Estimated by a model fitted to DFT

Q: What does ML-predicted HSE06 give for the Lu-on-Hf substitution as a nearest neighbour of N on the O sublattice in polar orthorhombic HfO2 (remark: shallow levels aren't counted)?
A: The transition level above valence band (+4/+2) is 1.19 eV.

Q: What does ML-HSE06 give for C on In's site next to a vacancy of O in bixbyite In2O3?
A: The E_B (neutral) is 1.24 eV.